| crystal | space group | functional | electronic polarisability [Å³ per formula unit] |
|---|---|---|---|
| KLaTiOF<sub>6</sub> | P2<sub>1</sub> | ML-r2SCAN | 12.3 |
| MgHgGeS4 | Ama2 | ML-r2SCAN and r2SCAN+rVV10 | 23.3 |
| Na<sub>6</sub>Cd<sub>15</sub>P<sub>9</sub>Os<sub>2</sub>I<sub>3</sub>O<sub>44</sub> | P2<sub>1</sub> | ML-HSE06 | 59.8 |
| NiTi<sub>4</sub>(AsO<sub>4</sub>)<sub>6</sub> | R-3 | ML-HSE06 | 50.7 |
| VCrSF<sub>5</sub> | P-1 | ML-r2SCAN+U and HSE06 | 12.3 |
| Lu3AsO3 | C2/m | ML-HSE06 | 17.9 |
| ZnAuF<sub>5</sub> | P-1 | ML-r2SCAN | 8.8 |
| NaPo2SbO8 | C2/c | ML-HSE06 | 21.5 |